RT ML-estimated ionization energy of Sr3Ge3WO12: 8.2 eV